# Values estimated by a neural network

ML-r²SCAN+U run on Pd2NiO4 (space group No. 15) finished: highest Γ-point LO phonon wavenumber = 628 cm^-1
ML-r2SCAN meta-GGA run on Na3PS4 (space group No. 31) finished: highest Γ-point LO phonon wavenumber = 564 cm^-1